CuTi3O7 (space group P21/m) by ML-DFT (r2SCAN) => average linear thermal expansivity at T = 300 K 6.7 10⁻⁶/K
NaGe<sub>3</sub>P<sub>3</sub> (space group Pmc2<sub>1</sub>) by ML-r2SCAN, quasi-harmonic to first order => mean linear thermal expansion coefficient at 300 K from r2SCAN 14.2 10⁻⁶/K
Ba<sub>3</sub>Na<sub>2</sub>Ca<sub>3</sub>V<sub>2</sub>N<sub>8</sub> (space group P-1) by ML-r2SCAN, quasi-harmonic to first order => mean linear thermal expansion coefficient at 300 K from r2SCAN 12.0 10⁻⁶/K
Po5Bi2Te5Se3 (space group C2/c) by ML-DFT (r2SCAN) => average linear thermal expansivity at T = 300 K 16.8 10⁻⁶/K
La<sub>2</sub>Sb<sub>3</sub>O<sub>9</sub>H<sub>3</sub> (space group Pnma) by ML-r2SCAN, quasi-harmonic to first order => mean linear thermal expansion coefficient at 300 K from r2SCAN 13.7 10⁻⁶/K
Ce3Te4 (space group I4/mmm) by ML-r2SCAN, quasi-harmonic to first order => mean linear thermal expansion coefficient at 300 K from r2SCAN 11.1 10⁻⁶/K
BiInV<sub>2</sub>O<sub>8</sub> (space group P-3m1) by ML-r2SCAN+U => average linear thermal expansivity at T = 300 K 3.4 10⁻⁶/K
PbO (space group Fm-3m) by ML-r2SCAN+rVV10 => average linear thermal expansivity at T = 300 K 19.1 10⁻⁶/K
MgZnGe (space group P4/nmm) by ML-r2SCAN+rVV10, quasi-harmonic to first order => mean linear thermal expansion coefficient at 300 K from r2SCAN 18.4 10⁻⁶/K
Fe<sub>3</sub>As (space group I-43d) by ML-r2SCAN, quasi-harmonic to first order => mean linear thermal expansion coefficient at 300 K from r2SCAN 15.6 10⁻⁶/K
ZnGa<sub>2</sub>SiAs<sub>4</sub> (space group I-4) by ML-r2SCAN+rVV10, quasi-harmonic to first order => mean linear thermal expansion coefficient at 300 K from r2SCAN 6.2 10⁻⁶/K
Y<sub>2</sub>AuSn (space group P2<sub>1</sub>/m) by ML-r2SCAN, quasi-harmonic to first order => mean linear thermal expansion coefficient at 300 K from r2SCAN 11.6 10⁻⁶/K